Neither calculated nor measured, every value below is a machine-learned model's estimate of what the named method would find. Some random noise has been added.

With ML-estimated r2SCAN+rVV10, the relaxed work of separation (cost per unit area of detaching the film, with the impurity on the more favourable face) for the Nb (110)/anti-CdI2-type Ta$_{2}$C (0001) interface after the addition of 6.0e14 atoms/cm² of O (remark: this method has passed no lab check, and failed one on pairs that react) is 3.8 J m-2.
Based on ML-estimated r²SCAN, the interface segregation energy (lowest-energy interface site minus semiconductor bulk site) for a single Se atom replacing Si at the buried interface of Re-covered SiGe (110) (remark: an idealized interface) is estimated at -1.87 eV.
In the case of the Pt (111)/andalusite-type Al$_{2}$SiO$_{5}$ (001) junction incorporating F at 9.0 atoms per nm² (remark: not checked against measurements), the film-substrate work of separation (including relaxation, with the impurity remaining on the surface where it is more stable) from ML-estimated r²SCAN is 1.2 J m-2.
ML-estimated HSE puts the E_bind (positive means attraction) for neutral pair from neutral constituents for the (Te_Si + C_Si) complex in diamond cubic Si at 1.1 eV.
If ML-estimated HSE is used for the (Co_Ge + S_i) complex in zinc-blende Si0.5Ge0.5 (ordered alloy structure), the resulting binding energy (positive if they attract) (between neutral defects) is 1.22 eV.
Property: work of separation (relaxed, with the impurity staying on whichever surface gives the lower energy); system: NiAl (110) on FeB-type TiB (210) with 1/3 ML of H between them (remark: this method has passed no lab check, and failed one on pairs that react); ML-estimated r2SCAN+rVV10 value: 2.92 J m-2.
The ML-estimated HSE value of the pair binding energy for neutral pair from neutral constituents (> 0 is attractive) for Ag on Si's site next to interstitial W in zinc-blende SiGe (F-43m, an ordered alloy) is 1.6 eV.
If ML-estimated r²SCAN is used for an extra vanadium atom between lattice sites at the boundary between Si (111) and a film of BeAu (remark: an idealized interface), the resulting solute segregation energy (energy with the dopant at its preferred interface site less that with it in the semiconductor) is -1.9 eV.
Within ML-estimated r²SCAN, the interfacial segregation energy (energy at the preferred interface site, taking the semiconductor interior as zero) for Au at an interstitial site at the junction of YNi (relaxed from COD 2106095) and Si (001) (remark: an idealized interface) comes to about -3.01 eV.
For the binding energy of the complex (neutral defects, energy cost of separating the pair) of a vacancy of W next to Sr on W's site in 2H-WS2 (P63/mmc), ML-estimated HSE yields 1.04 eV.
The entry for a film of Rh (001) on anti-rutile-type Ti$_{2}$N (111) with 8.6 atoms/nm² of N at the interface (remark: not checked against measurements) records the ML-estimated r²SCAN relaxed separation work as 2.0 J m-2.
The ML-estimated HSE pair binding energy for neutral defects (energy cost of separating the pair) for the Pdᵢ-Bi_Ge complex in diamond-cubic germanium is -0.1 eV.
The short answer is that the ML-estimated r2SCAN+rVV10 work of adhesion (energy per area to part the interface into relaxed surfaces, leaving the impurity where the energy is lower) for Ag (001) on anti-rutile-type Ti$_{2}$N (101) with 4.1e14 H atoms per square centimetre between them (remark: this method has passed no lab check, and failed one on pairs that react) is 2.0 J m-2.
In ML-estimated r²SCAN, the segregation energy (minimum dopant energy over interface sites minus its energy within the semiconductor) associated with Ga substituting for Si at the TiSi$_{2}$ (C54)/SiGe (110) interface (remark: an idealized interface) is about -0.4 eV.
For the E_b for neutral pair from neutral constituents (positive if bound) of a complex of substitutional cadmium and the sulfur interstitial in diamond-cubic germanium, ML-estimated HSE yields 1.12 eV.
